formula & symmetry & functional & remark & highest phonon wavenumber at q = 0 (without LO–TO splitting) [cm-1] \\
\hline
ScPtAl & Pnma, #62 & ML-DFT-r2SCAN & without LO-TO splitting & 340 \\